Machine-learning estimates, not calculations

* tetragonal HfH₂(112) on a rhombohedral SbI₃(101̄1) substrate: ML-r2SCAN+rVV10 (remark: this method failed a lab check: work of separation) work of interfacial separation 1.34 J m-2